# A fitted model's guesses for real and hypothetical materials

[ML-r²SCAN with HSE06 band edges] Tm5(BO3)2F9 in C2/c, vacancy on the Tm sublattice, under the most favorable growth conditions for the defect (remark: further charges may be stable): defect formation energy with EF halfway between the VBM and CBM = 0.34 eV